Q: What does ML-r²SCAN give for the (11-20) surface of PbTeO2 (space group R-3m)?
A: The surface energy is 0.20 J/m2.

Task: estimate the ML-r2SCAN+rVV10 result for SiS2(100) (Ibam)/PtS(110) (P42/mmc) (remark: this method failed a lab check).
Answer: interfacial work of separation 0.34 J/m2

Q: What does ML-HSE06 + spin-orbit coupling give for an In0.25Ga0.75As0.875Sb0.125/In0.9375Ga0.0625As0.5625P0.4375 heterostructure, strained to Zn0.125Cd0.875Se (001) (remark: this method failed a lab check)?
A: The VBM of the first layer relative to the second layer is 0.41 eV.

Q: What does ML-r2SCAN+rVV10 give for 50SnO2–23.4SiO2–20.2WO3–6.4Ga2O3 glass (mol%) (remark: a learned potential made the glass)?
A: The formation energy is -2.09 eV/atom.

Q: What does ML-r²SCAN give for CaSrIn2O5 (calcium strontium indium oxide) (space group Cmcm)?
A: The ΔHf is -2.41 eV/atom.

Task: estimate the ML-HSE06 + spin-orbit coupling result for a Si1−xGex (x = 0.90625)/Al0.1875Ga0.8125As0.9375Sb0.0625 heterostructure, strained to InP (001) (remark: this method failed a lab check).
Answer: VBM of the first layer relative to the second layer 0.52 eV

Q: What does ML-r2SCAN+U give for NiAlCrO4 (nickel aluminum chromium oxide) (space group Imma)?
A: The average electron effective mass is 2.55 m_0.

Q: What does ML-r2SCAN+U+rVV10 give for Cu6Mo2O17Sb2 (space group R32)?
A: The incompressibility is 66 GPa.